Every entry in this file is a machine-learned estimate of what the listed functional would return, not a calculated or measured result. Some random noise has been added.

The predicted E_bind (energy cost of separating the pair) for neutral pair from neutral constituents for the O–Mn complex (O_Si–Mn_i) in elemental silicon (Si), using ML-predicted HSE, is 1.8 eV.
Here the binding energy (positive if they attract) (between neutral defects) for Cd on Ge's site next to interstitial Na in diamond-cubic Ge (Fd-3m) is given by ML-predicted HSE as 1.61 eV.
ML-predicted r²SCAN predicts the interfacial segregation energy for molybdenum at an interstitial site at the buried interface of CaSi-covered Ge (110) (remark: an idealized interface) to be -1.0 eV.
For chlorine at a site normally held by S as a nearest neighbour of substitutional silicon on the S site in single-layer WS₂, the pair binding energy (neutral charge states, negative if unbound) expected from ML-predicted HSE is 1.9 eV.
[ML-predicted HSE] The association energy (neutral defects, energy released on pairing) for a vacancy–Sr defect pair (Vac_Ga–Sr_In) in ZnGaInO4 (P2/m, an ordered alloy) is -0.1 eV.
Turning to a film of NiAl (110) on Ni₂B (112) with 0.50 ML of hydrogen at the interface (remark: not checked against measurements), the ML-predicted r²SCAN relaxed separation work amounts to 1.8 J m⁻².
